Within ML-r²SCAN, Li in the Ta matrix (T = 600 K) is found to have a ΔG_seg (bulk → GB) of -0.89 eV.
orthorhombic Co5Ti10S12 (#69) was studied in an ML model of the bands' velocities (r2SCAN, with PBEsol's spin-orbit correction), where its r2SCAN plasma frequency equals 1.47 eV.